These calculated values have been blurred a little, so none is exact

| Compound | Space group | System | Functional | Remark | Result |
|---|---|---|---|---|---|
| beta-gallia | - | O–Hf complex (O_i–Hf_Ga) | approximate hybrid DFT (HSE06) | - | E(+2/+1) - E_VBM 1.85 eV |
| HfO2 | Pca21 | Sc on Hf's site next to Sr on Hf's site | approximate hybrid DFT (HSE06) | the host may rearrange around Sc_Hf–Sr_Hf(+2); the host may rearrange around Sc_Hf–Sr_Hf(+1) | E(+2/+1) - E_VBM 0.06 eV |
| β-Si3N4 | P63/m | Al on Si's site next to B on Si's site | approximate hybrid DFT (HSE06) | - | E(0/-1) - E_VBM 0.73 eV |